Estimated by a model fitted to DFT

At the ML-HSE06 level, a Co–Li defect pair (Co_i–Li_i) in 4H-silicon carbide shows an association energy for Co_i⁻¹ + Li_i⁺¹ -> (Co_i-Li_i)⁰ (energy released on pairing) of 1.24 eV.

According to ML-HSE06, Be on Hf's site next to interstitial K in HfO2 [Pca21] has an association energy for Fermi level at the host's own trapped hole's level (energy released on pairing) of 1.06 eV.